Surrogate-model predictions

cubic GaAs, complex of substitutional Zn on the Ga site and C at an interstitial site at nearest-neighbour separation / ML-predicted HSE06 / complex binding energy with E_F at mid-gap 0.28 eV
β-Ga2O3 (C2/m), nearest-neighbour pair of Re on the Ga sublattice and a single Ca atom replacing Ga / estimated HSE06 / binding energy for all-neutral constituents 3.36 eV
InGaZnO4 (P2/m), one Re atom in place of a host Ga atom next to substitutional Sn on the Ga site, an ordered alloy / surrogate HSE06 / binding energy (attraction positive) for Re_Ga(0) + Sn_Ga(+1) → Re_Ga–Sn_Ga(+1) 0.02 eV
diamond, N_C-Co_i complex / estimated HSE06 / defect-pair binding energy for N_C(0) + Co_i(+1) → N_C–Co_i(+1) 1.16 eV
monoclinic ZrO2 (P21/c), Mg_Zr substitution next to interstitial Cu / ML-predicted HSE06 / complex binding energy with E_F at the conduction band's bottom 0.23 eV
CdTe (F-43m), Ge in interstitial configuration in charge state +2, zinc-blende / ML-estimated r2SCAN / energy barrier for diffusion (excluding formation) 0.81 eV
4H-SiC, substitutional Zn on the C sublattice diffusing with a C vacancy [-2] / ML-estimated HSE06 / long-range migration barrier 4.25 eV
BN (F-43m), nearest-neighbour configuration of one Be atom in place of a host B atom and interstitial Mn / ML-predicted HSE06 / binding energy of the neutral pair 5.46 eV
ZrN, Ga substituting Zr and migrating via a Zr vacancy, rock-salt / surrogate r2SCAN / kinetic barrier to long-range diffusion 3.69 eV
α-Al2O3, S-on-O substitution and an interstitial H atom on neighbouring sites / ML-HSE06 / pair binding energy (S_O(0) + H_i(-1) → S_O–H_i(-1)) 0.17 eV
zinc-blende AlAs, nearest-neighbour pair of the C-on-As substitution and one Cr atom in an interstitial position / ML-HSE06 (remark: shallow levels aren't counted) / transition level above valence band (+1/0) 0.8 eV
cubic BAs (F-43m), H_i defect in the first coordination shell of a single Ge atom replacing B / ML-predicted HSE06 / neutral-state association energy 1.6 eV
In0.5Ga0.5As, with In and Ga in alternate (001) planes (the real alloy is mostly random), vacancy of As next to a vacancy of In / surrogate HSE06 (remark: shallow levels aren't counted) / ε(0/-2) − E_V 0.56 eV
Y3Al5O12 (Ia-3d), I_i in the +1 charge state, garnet / ML-predicted r2SCAN / long-range migration barrier 1.04 eV
ferroelectric orthorhombic HfO2, Te occupying one O site as a nearest neighbour of a single Ta atom replacing Hf / estimated HSE06 (remark: shallow levels aren't counted) / transition level above valence band (+7/+5) 0.59 eV
SiGe, ordered as zinc blende (the real alloy is random), one Li atom in place of a host Si atom in the first coordination shell of the Cu interstitial / ML-HSE06 / binding energy (positive if they attract) (Li_Si(-2) + Cu_i(+1) → Li_Si–Cu_i(-1)) 1.24 eV
quartz-type GeO2, Na_Ge-Si_Ge complex / ML-estimated HSE06 (remark: shallow levels aren't counted) / transition level above valence band (-1/-2) 3 eV
diamond cubic Si (Fd-3m), K_Si-Te_Si complex / surrogate HSE06 / binding energy in the neutral charge state 2.59 eV
beta-Si3N4, Al_Si-Mn_i pair / estimated HSE06 / binding energy (Fermi level at mid-gap) 0.89 eV
HfZrO4 (Pc), one Na atom in an interstitial position and substitutional Ta on the Hf site on neighbouring sites, an ordered alloy / surrogate HSE06 / binding energy (attraction positive) for Ta_Hf(-1) + Na_i(+1) → Ta_Hf–Na_i(0) 0.47 eV
hexagonal La2O3, La on O's site next to Sb on La's site / estimated HSE06 / complex binding energy for total charge +5 0.84 eV
Sc2O3 (Ia-3), S_O + V_O complex [+2], bixbyite / surrogate HSE06 / migration barrier 2.03 eV
bulk 2H-MoS2, single Lu atom replacing Mo in the first coordination shell of the Cu_Mo substitutional defect / estimated HSE06 (remark: shallow levels aren't counted) / -1/-2 thermodynamic level (from VBM) 0.63 eV
alpha-GaN, interstitial Be atom directly beside O on the N sublattice / surrogate HSE06 / binding energy (attraction positive) for O_N(+1) + Be_i(+2) → O_N–Be_i(+3) -1.23 eV
cubic InP (F-43m), interstitial N with one As atom in place of a host In atom as its nearest neighbour / estimated HSE06 (remark: shallow levels aren't counted) / +1/0 transition level relative to the CBM (downward) 0.25 eV
wurtzite AlN, Lu on Al's site next to Sn on Al's site / ML-HSE06 / binding energy for Lu_Al(0) + Sn_Al(+1) → Lu_Al–Sn_Al(+1) -0.03 eV
alpha-quartz SiO2, Ca on Si's site next to N on O's site / surrogate HSE06 / reaction energy gain for Ca_Si(-1) + N_O(0) → Ca_Si–N_O(-1) 1.82 eV
wurtzite ZnO (P63mc), substitutional Cu on the Zn site in the first coordination shell of Ca on the Zn sublattice / estimated HSE06 (remark: shallow levels aren't counted) / +1/0 charge-state transition energy above the VBM 0.2 eV
litharge-type SnO, Pd_i carrying total charge 0 / ML-predicted r2SCAN / migration energy 0.66 eV
bulk 2H-WSe2, nearest-neighbor pair of a N_i interstitial and Be on the W site / ML-estimated HSE06 / binding energy with pair and constituents neutral 2.61 eV
GaSb, +2 state of Be interstitial, zinc-blende / estimated HSE06 / activation energy for migration 0.52 eV
Si2N2O (Cmc21), Te_N bound to a nearest-neighbour N vacancy in the +2 charge state, orthorhombic / ML-predicted r2SCAN / migration barrier 4.4 eV